Estimated by a model fitted to DFT

estimated r2SCAN gives interstitially diffusing Si in the +2 charge state in WSe2 (bulk 2H) a migration enthalpy of 1.26 eV.
ML-r2SCAN gives B on Mg moving with a neighbouring V_Mg with charge -1 in MgO (rock-salt) a migration enthalpy of 2.15 eV.
ML-estimated HSE06 gives interstitial In diffusion in SiC [P63mc] (4H, charge +3) a migration energy of 2.32 eV.
ML-predicted HSE06 predicts that S substituting O and migrating via a O vacancy in the +1 charge state in HfSiO4 [I41/amd] (zircon-type) has a migration barrier of 3.38 eV.
ML-predicted r2SCAN predicts that Ti_i, q = 0 in ZnS (zinc-blende) has a migration barrier of 1.2 eV.
ML-r2SCAN predicts that Nb interstitial, q = +2 in CdTe (zinc-blende) has a kinetic barrier to long-range diffusion of 1.2 eV.
estimated HSE06 gives the interstitial Pt atom in charge state 0 in InP (zinc-blende) a rate-limiting migration barrier of 0.74 eV.
ML-estimated r2SCAN predicts that mobile interstitial Cr in charge state +1 in wurtzite ZnO has a long-range migration barrier of 0.64 eV.